Estimates for ideal, clean interfaces

At the ML-predicted r2SCAN+rVV10 level, cubic CuI (111)B/antifluorite Na2Te (111) shows a work of separation of 0.39 J/m².
At the ML-predicted r2SCAN+rVV10 level, marcasite-type CuSe2 (101)/PbFCl-type BaHBr (001) (remark: this method failed a lab check: work of separation) shows a work of separation of 0.45 J/m².
At the ML-predicted r2SCAN+rVV10 level, γ-Sr2GeSe4 (010)/monoclinic ZrS3 (001) shows a work of separation of 0.32 J/m².
According to ML-predicted r2SCAN+rVV10, orthorhombic Sc2S3 (001)/hexagonal NaO (10-10) has a work of separation of 1.54 J/m².
According to ML-predicted r2SCAN+rVV10, TiN (001)/B-terminated rhenium diboride-type ReB2 (0001) (remark: this method has passed no lab check, and failed one on pairs that react) has a work of separation of 1.91 J/m².
According to ML-predicted r2SCAN+rVV10, tetragonal MoSi2 (110)/hexagonal Co (0001) has a work of separation of 4.24 J/m².
At the ML-predicted r2SCAN+rVV10 level, rhombohedral MoB2 (10-11)/monoclinic BiSe2 (100) (remark: this method failed a lab check: work of separation) shows a work of separation of 2.67 J/m².
At the ML-predicted r2SCAN+rVV10 level, Pm-3m YZn(111) on Im-3m W(111) shows a work of separation of 3.64 J/m².
At the ML-predicted r2SCAN+rVV10 level, hexagonal Co (0001)/orthorhombic PdSi (101) shows a work of separation of 3.45 J/m².
According to ML-predicted r2SCAN+rVV10, Fddd SrN6(011) on I-42d ZnCN2(110) has a work of separation of 0.54 J/m².
According to ML-predicted r2SCAN+rVV10, hexagonal ZnO (0001)B/cubic HfO2 (111) has a work of separation of 1.95 J/m².
At the ML-predicted r2SCAN+rVV10 level, cubic Sr3SnO (100)/cubic MgS (100) (remark: this method failed a lab check: work of separation) shows a work of separation of 1.13 J/m².
According to ML-predicted r2SCAN+rVV10, trigonal Sb2Te (0001)/hexagonal NbAu2 (10-11) has a work of separation of 1.35 J/m².
According to ML-predicted r2SCAN+rVV10, fcc Pd (110)/hexagonal SrPd5 (0001) has a work of separation of 3.01 J/m².
At the ML-predicted r2SCAN+rVV10 level, bcc Mo (110)/hexagonal PtSb (10-10) shows a work of separation of 2.8 J/m².
At the ML-predicted r2SCAN+rVV10 level, tetragonal ZrAl3 (001)/TiSi2 (111) (Fddd) shows a work of separation of 2.39 J/m².
According to ML-predicted r2SCAN+rVV10, CrB-type NiB (110)/monoclinic Ba3As14 (010) (remark: this method failed a lab check: work of separation) has a work of separation of 1.31 J/m².
At the ML-predicted r2SCAN+rVV10 level, F-43m InSb(100) on I41/amd Mg2NF(001) shows a work of separation of 0.65 J/m².
At the ML-predicted r2SCAN+rVV10 level, cubic ZrMo2 (100)/orthorhombic IrGe (001) shows a work of separation of 4.6 J/m².
At the ML-predicted r2SCAN+rVV10 level, trigonal CaMg2Sb2 (0001)/tetragonal MgSiAs2 (110) shows a work of separation of 0.73 J/m².
According to ML-predicted r2SCAN+rVV10, C15 YRh2 (100)/PbFCl-type BaHBr (001) (remark: this method failed a lab check: work of separation) has a work of separation of 0.58 J/m².
According to ML-predicted r2SCAN+rVV10, D88 Ti5Si3 (10-10)/orthorhombic Fe3Al2Si4 (010) has a work of separation of 3.69 J/m².
At the ML-predicted r2SCAN+rVV10 level, Cmcm TiSi2(010) on Pnnm CaBr2(010) (remark: this method failed a lab check: work of separation) shows a work of separation of 0.6 J/m².
According to ML-predicted r2SCAN+rVV10, bcc Na (110)/rhombohedral RbYS2 (10-14) (remark: this method failed a lab check: work of separation) has a work of separation of 0.26 J/m².